Surrogate-model predictions for possibly hypothetical materials.

crystal & symmetry & functional & single-crystal elastic constant C12 [GPa] \\
\hline
rhombohedral Mg7 Si2 Y3 & R-3m, No. 166 & ML-DFT-r2SCAN & 29 \\
hexagonal Nb1 Po2 & P6$_3$/mmc, No. 194 & ML-r²SCAN+rVV10 & 31 \\
monoclinic As4 S3 Se3 & P2/m, No. 10 & ML-r²SCAN+rVV10 & 24 \\
Pd6ZnPb & Fm-3m & ML-DFT-r2SCAN & 148 \\
orthorhombic Ga3 Hf1 Pd2 Si1 Zr2 & Amm2, No. 38 & ML-DFT-r2SCAN & 123 \\
tetragonal Mg1 Pt6 Ta1 & P4/mmm, No. 123 & ML-DFT-r2SCAN & 185 \\
tetragonal Cu1 Hg6 Ti1 & P4/mmm, No. 123 & ML-DFT-r2SCAN & 65 \\
Ca2In3Al & Cm & ML-DFT-r2SCAN & 33 \\
tetragonal Co3 Mo2 & I4/mmm, No. 139 & ML-DFT-r2SCAN & 147 \\
Sr3Ti3NbIn18Rh3 & Pca21 & ML-DFT-r2SCAN & 45 \\
tetragonal Ge5 Hf4 Zr2 & I4/mcm, No. 140 & ML-DFT-r2SCAN & 87 \\
orthorhombic Lu1 Ni4 O6 & Cmcm, No. 63 & ML-r²SCAN+U & 134 \\